Crystal; Symmetry; Theory; DFT-RPBE CH₃ adsorption energy [eV]
trigonal IrPGe(21̄1̄1) surface; P3₂12, No. 153; ML-RPBE; 0.35